Rough figures, taken from calculations and perturbed at random

At the approximate HSE06 hybrid DFT level, zirconium substituting for hafnium paired with sulfur substituting for oxygen in monoclinic HfO₂ shows a transition level ε(2+/0) measured from the VBM of 1.81 eV.

At the approximate HSE06 hybrid DFT level, silicon substituting for aluminum paired with carbon substituting for aluminum in alpha-Al₂O₃ shows a transition level ε(3+/2+) measured from the VBM of -0.19 eV.

At the approximate r2SCAN meta-GGA level, boron hopping between interstitial positions in hexagonal SiC (P6₃mc, no. 186) (4H, q=+3) shows a barrier to migration along the (0 0 1) plane of 1.26 eV.

According to approximate HSE06 hybrid DFT, a potassium interstitial defect paired with tin substituting for silicon in α-quartz SiO₂ (remark: the host may rearrange around Sn_Si–K_i(0)) has an association energy for neutral defects (positive means attraction) of 3.62 eV.

According to approximate HSE06 hybrid DFT, oxygen substituting for phosphorus paired with oxygen substituting for phosphorus in gallium phosphide (GaP) has an association energy for (O_P-O_P)′′ from O_P′ + O_P′ (positive means attraction) of 0.25 eV.

According to approximate HSE06 hybrid DFT, Ru migration by the interstitial mechanism in Y2O3 (Ia-3) (bixbyite, charge +1, unpaired electrons: 1) (remark: If the spin changes on the way, to 3 unpaired electrons, the barrier in r2SCAN could be as low as 2.10 eV; If the spin changes on the way, to 3 unpaired electrons, the barrier in HSE06 could be as low as 2.14 eV) has a 3D migration barrier of 2.54 eV.

According to approximate r2SCAN meta-GGA, indium hopping between interstitial positions in zinc selenide (ZnSe) (q=+3) has a 3D migration barrier of 1.41 eV.

According to approximate HSE06 hybrid DFT, Si on Ga's site next to Sn on Ga's site in β-Ga2O3 (C2/m) (remark: at or just beyond a band edge in HSE06) has a transition level ε(2+/0) measured from the VBM of 4.16 eV.